Machine-learning estimates, not calculations

TmAu(110)/W5Si3(110) | surrogate r²SCAN+rVV10 | work of separation W_sep: 3.2 J m⁻²